To the reader: each result here is what a machine-learned model estimates the named functional would give, not a calculation or measurement. Some random noise has been added.

ML-predicted HSE06 total neutral-cluster binding energy for the vacancy-centred Sb2PV cluster in Ge: about 4.5 eV.
System: Ru(0001) on quartz-type GeO2(0001) with S at a dose of 1.3e15 cm^-2 trapped beneath the film (remark: not checked against measurements); functional: ML-predicted r2SCAN; work of separation (relaxed separated slabs minus the joined interface, per unit area, with the impurity on its preferred side): about 0.1 J/m².
The ML-predicted r2SCAN+rVV10 result for the relaxed interfacial work of separation of Sr(111) on TaN-ended ε-Fe2N-type Ta2N(-12-11) with H at a coverage of 1.86 ML between them (remark: this method has passed no lab check, and failed one on pairs that react) is 1.7 J/m².
Entry for the Ce(111)/ZrC(001) (rock salt structure) interface with 4.5 atoms of B per square nanometre (remark: not checked against measurements): ML-predicted r2SCAN work of separation (relaxed separated slabs minus the joined interface, per unit area, with the impurity on its preferred side) = 2.4 J/m².
Using ML-predicted HSE06, we find that the capture energy (drop in energy on adding one neutral interstitial to the neutral cluster) for a vacancy whose nearest neighbours include two Mg in silicon with an extra S atom between lattice sites attached is 4.1 eV.
